Estimates, from a fitted model

For each compound: ML-estimated Debye temperature [K]; ML-estimated volume per atom [Å³]; ML-estimated enthalpy of formation from the elements [eV/at.]; ML-estimated hardness [HV]
HfMo2CGe2 360 14.53 -0.46 553
H6LaSi6 410 15.62 -0.14 488
Ba3Al2Ge4 (No. 12) 250 28.3 -0.59 322
HfInPt2 200 17.53 -0.9 376
SbOs2 290 17.04 0.16 764
BPH9F2 230 10.36 -0.59 106
ZrSnO4 550 11.81 -2.9 1034
Zn2PrO4 400 12.76 -2.5 800
NbOsPd 350 15.36 -0.31 636
Ag2ZnI4 100 35.1 -0.53 69
InNi2O 280 12.38 -0.73 441
Hf0.99Si0.01 240 22.3 -0.08 198
InAs2Au2 170 20.7 -0.12 242
Si2Pt3 (P63/mmc) 270 14.82 -0.65 825
SmCd5 220 23.2 -0.27 173
InGa3As4 (P-43m) 310 23.8 -0.37 585